crystal, space group, case, functional, remark, result
Ru2CoGa, F-43m, (1 1 0)-oriented surface, an ML model of the study of adsorption in HSE06 (starting from r²SCAN's structures), -, hybrid-DFT (HSE06) adsorption energy for *H -0.78 eV
LaOCl (001)–Na (110) interface, -, -, ML-r²SCAN+rVV10 with HSE06 band edges, -, Schottky barrier Φ_n 0.50 eV
RbPuHBr6Cl, P21/c, -, ML-HSE06, -, predicted bandgap energy 1.91 eV
amorphous As28Si17Sb4Se51, -, -, ML-r²SCAN+D3, a learned potential made the glass, formation energy per atom (ΔE_f) -0.18 eV/atom
Ag2RuSbO6, Cccm, -, ML-r²SCAN+rVV10, -, ΔE_f -0.96 eV/atom
amorphous Co40B33Ni18Si9, -, -, ML-r²SCAN, a learned potential made the glass, mass density 7.46 g/cm³
corundum-structured Ga2O3 (01−12)–Ru (0001) interface, -, -, ML-r²SCAN+rVV10 with HSE06 band edges, -, Schottky barrier Φ_n 1.50 eV
LaAuSi2, Pnma, -, ML-r²SCAN, -, Drude plasma frequency 2.50 eV
ScPd2Ga on Si(110), -, -, ML-r²SCAN with HSE06 band edges, this method failed a lab check, Schottky barrier Φ_n 0.46 eV
GaSb/Al0.4375Ga0.5625Sb on InP(001), -, -, ML-HSE06 + SOC, this method failed a lab check, valence band offset E_v(first layer) − E_v(second layer) 0.20 eV
K3V12FeO33, P21, "paired V-on-O and O-on-V antisites, charge: 0", ML-r²SCAN+U+rVV10, -, ΔE for site exchange of a nearby atom pair 5.78 eV
K2MgSiO4, Pca21, (0 1 0)-oriented surface, ML-r²SCAN+rVV10, -, ionisation energy 3.89 eV
amorphous In54La23Si23 oxynitride with 50% N, -, -, ML-r²SCAN+rVV10, a learned potential made the glass, mass density 5.99 g/cm³
a-La0.5Si0.5O1.5N0.17 on an InAlAs2 substrate, -, -, ML-r²SCAN with hybrid band edges, a learned potential made the glass; this method failed a lab check, electron barrier height 2.36 eV
Mg6PdIn3, P21/m, -, ML-r²SCAN, -, bulk modulus K 50.9 GPa
amorphous Ta62Hf24Zr8Ti6 oxide, -, -, ML-r²SCAN, a learned potential made the glass, zero-frequency dielectric constant 19.1
PbSiF6, R-3, -, ML-HSE06, -, ε_inf 2.41
Zn2Sc2O5, P63/mmc, -, ML-r²SCAN+U and HSE06, -, low-frequency dielectric constant 14.7
3C-Ag, -, single platinum impurity atom, ML-r²SCAN, -, heat of solution with respect to the pure elemental solute -0.01 eV
amorphous As oxynitride with 37% N, -, -, an ML model of a learned potential, -, mass density 3.96 g/cm³
cubic Ti3InN (100) on tetragonal Cu2CdGeSe4 (001), -, -, ML-r²SCAN+rVV10, this method failed a lab check, work of interfacial separation 2.26 J/m²
YOF (0001)–Au (001) interface, -, -, ML-r²SCAN+rVV10 with HSE06 band edges, -, Schottky barrier Φ_n 3.90 eV
SrGaF5, P212121, -, ML-r²SCAN, -, low-frequency dielectric constant 8.1
β-Al0.75In0.5Ga0.75O3/β-Al1.5Ga0.5O3 on β-Ga2O3(−201), -, -, an ML model of a dielectric-dependent hybrid + SOC, this method failed a lab check, conduction band offset E_c(second layer) − E_c(first layer) 1.01 eV